Estimated by a model fitted to DFT

1. 2H-MoS₂, F-Na pair (Fᵢ–Naᵢ): ML-predicted HSE06 E_b for E_F at the CBM (energy released on pairing) 0.57 eV